None of the values below was calculated or measured; each is a machine-learned estimate of what the named method would yield. Some random noise has been added.

Q: What is the ML-predicted HSE06 defect binding energy (pair and separate parts all uncharged, positive means bound) for the first-neighbour pair formed by Cd occupying one Si site and a substitutional Nb atom in silicon? A: 1.19 eV.
If ML-predicted HSE06 is used for the Te_O substitutional defect and one Fe atom in an interstitial position side by side in Ga2O3 (remark: all defects neutral), the resulting defect-defect binding energy is -1.00 eV.
For the defect binding energy (pair and separate parts all uncharged, positive means bound) for a vacancy on the O sublattice in the first coordination shell of Co at a site normally held by Y in bixbyite Y2O3, the ML-predicted HSE06 value is 1.8 eV.
With ML-predicted r2SCAN, the bulk-to-interface transfer energy (dopant energy at the best interface site minus that in the semiconductor) for an interface between ZrNi2Ga and Ge(110) containing a substitutional Sn atom (remark: an idealized interface) is about -0.39 eV.
Applied to a complex of the S_C substitutional defect and the Ru_i defect at nearest-neighbour separation in SiC (F-43m), ML-predicted HSE06 gives the binding energy (neutral pair relative to its separate neutral parts, positive if bound) as 0.6 eV.
With the ML-predicted HSE06 functional, the binding energy (energy released when two neutral defects form a neutral pair) for Cr on the La sublattice in the first coordination shell of the Ag_i defect in La2O3 (P-3m1) works out to 1.49 eV.
Question: For a single Bi atom replacing Si and a single Cu interstitial side by side in SiGe, what is the pair dissociation energy (energy needed to split the neutral pair into isolated neutral defects) in ML-predicted HSE06? Answer: about -0.3 eV.
When the 1NN complex of Li at an interstitial site with the B_i defect in InGaAs2 (P-4m2) is treated with ML-predicted HSE06, the pair binding strength (energy by which the neutral pair lies below its separate neutral constituents) is 0.7 eV.
For a complex of a single Ca atom replacing Si and substitutional Ba at nearest-neighbour separation in Si (Fd-3m), the neutral-pair binding energy (positive when the pair is more stable than its separate neutral parts) expected from ML-predicted HSE06 is about 2.36 eV.
